According to ML-r2SCAN meta-GGA, Mg2Cu2Fe(041) in Cmmm has a workfunction of 3.81 eV.

According to ML-r2SCAN meta-GGA, the (110) surface of La4Pt9Mg24 in C2/m has a workfunction of 3.34 eV.